Formula	Symmetry	Case	Functional	Remark	Result
AuPa(PO4)2	C2/m	-	ML-HSE06	-	ε$_{∞}$ 2.94
cubic MgSe(100) on cubic AgCl(100)	-	-	ML-r2SCAN+rVV10	this method failed a lab check	W$_{sep}$ 0.79 J/m^2
Mg$_{2}$BN	P4/mmm, #123	(001) surface plane	ML-r2SCAN	-	H adsorption energy (r2SCAN) -0.49 eV
cubic RbF(100) on InOI$_{3}$(10-1) [C2/m]	-	-	ML-r2SCAN+rVV10	this method failed a lab check	W$_{sep}$ 0.14 J/m^2
Sr$_{2}$FeScO$_{5}$	Pm, #6	-	ML-r2SCAN+U	-	ε$_{∞}$ 4.24
rhombohedral Ni$_{3}$Se$_{2}$(10-11) on rhombohedral CuGaO$_{2}$(01-12)	-	-	ML-r2SCAN+rVV10	this method failed a lab check	W$_{sep}$ 0.70 J/m^2
Cu(111)–1L ZrS$_{2}$ interface	-	-	ML-r2SCAN+rVV10 with HSE06 band edges	this method failed a lab check	E$_{c}$ − E$_{F}$ at the interface 0.33 eV
Na$_{2}$Ca$_{2}$UO$_{6}$	C2/m, #12	-	ML-r2SCAN+U	-	effective mass of electrons 39 mₑ
AuGaTeS	Cc	at 300 K	ML-r2SCAN+rVV10	-	lattice thermal conductivity κ$_{pure}$ of isotopically pure material 0.89 W/m·K
Na3Rh4Al	P4/mmm	-	ML-r2SCAN	-	shear modulus G 32.4 GPa
AgIn$_{5}$S$_{8}$	F-43m, #216	point defect Cl$_{\mathrm{S}}$, in the growth environment that most promotes this defect	ML-r2SCAN with HSE06 band edges	further charges may be stable	energy of defect formation with the Fermi level at the gap centre -0.68 eV
Cs6US6	R-3, rhombohedral	-	ML-r2SCAN+rVV10	-	hole mass 4.4 mₑ
Ca3Mg3ZnNiSe8	P1	-	ML-r2SCAN+rVV10	-	mean κ$_{lat}$ at 300 K with no phonon–isotope scattering (r2SCAN phonon BTE) 1.12 W/m·K
amorphous Al0.5La0.5O0.91N0.39 on monolayer WS2	-	-	ML-r2SCAN with hybrid band edges	a learned potential made the glass; this method failed a lab check	conduction band offset (CBO, Al$_{0.5}$La$_{0.5}$O$_{0.91}$N$_{0.39}$ minus WS$_{2}$) 2.51 eV
a-Sc$_{2}$O$_{3}$ gate dielectric on 1L WS$_{2}$	-	-	ML-r2SCAN with hybrid band edges	a learned potential made the glass; this method failed a lab check	conduction band offset (CBO, Sc$_{2}$O$_{3}$ minus WS$_{2}$) 2.37 eV
interface between Pt(111) and matlockite-type LaOBr(001)	-	-	ML-r2SCAN+rVV10	this method failed a lab check	W$_{sep}$ 0.49 J/m^2
non-crystalline Sr$_{0.4}$Ta$_{0.37}$Ge$_{0.23}$O$_{1.785}$	-	-	ML-r2SCAN+rVV10	a learned potential made the glass	E$_{form}$ -2.90 eV atom⁻¹
Si0.03125Ge0.96875/AlAs on GaAs(001)	-	-	ML-HSE06+SOC	this method failed a lab check	VBM of Si$_{0.03125}$Ge$_{0.96875}$ relative to AlAs 1.23 eV
Mg$_{2}$Zr$_{7}$C$_{3}$N$_{6}$	P4$_{2}$/mnm, #136	-	ML-r2SCAN	-	predicted E$_{g}$ 0.00 eV
Y3Zr2Sn6Ge4	P63/mmc	neutral Ge vacancy, Ge-rich	ML-r2SCAN	-	formation enthalpy 1.38 eV
CrRh3O6	Pc	(010) surface, from the bulk band edges	ML-HSE06	-	valence band maximum below the vacuum level 6.45 eV
amorphous Mg64As3Se33	-	-	ML-r2SCAN+rVV10	a learned potential made the glass	modulus of elasticity 48.7 GPa
MgMnO$_{3}$	P-1, #2	-	ML-PBEsol+U	without LO-TO splitting	top zone-centre optical mode 697 cm⁻¹
Zr5MgSb3	P63/mcm	(0001) surface	ML-r2SCAN	-	E$_{vac}$ − E$_{F}$ 3.29 eV
amorphous In2Hf2O7 on 4H-SiC	-	-	ML-r2SCAN with hybrid band edges	a learned potential made the glass; this method failed a lab check	conduction band offset (CBO, In$_{2}$Hf$_{2}$O$_{7}$ minus 4H-SiC) -1.06 eV
YCo$_{4}$Ge	P6/mmm, #191	-	ML-r2SCAN	-	E$_{form}$ -0.20 eV atom⁻¹
Sr$_{53}$Sn$_{27}$	F-43m, #216	-	ML-r2SCAN	-	K$_{0}$ 25.8 GPa
SrAu2Zn5	Immm	-	ML-r2SCAN	-	plasma energy ħω_p 5.93 eV
interface between TiN(001) and X2 oxyorthosilicate-type Y$_{2}$SiO$_{5}$(−111)	-	-	ML-r2SCAN+rVV10 with HSE06 band edges	-	E$_{c}$ − E$_{F}$ at the interface 2.01 eV
Cu8Hg3WGe4Te8Se8	P1	-	ML-r2SCANh	-	E$_{form}$ -0.20 eV atom⁻¹
Fe4Pd2Sb2B	I4/mmm	-	ML-r2SCAN	-	K$_{0}$ 121 GPa
La$_{2}$PtAg	Amm2, #38	-	ML-r2SCAN	-	plasma energy ħω_p 4.11 eV